{"formula": "tetragonal Sr3Cu2Y2O5S2", "sg": "No. 139", "case": "neutral missing oxygen atom, oxygen-rich environment", "xc": "ML-r2SCAN meta-GGA", "ΔEf [eV]": 6.06}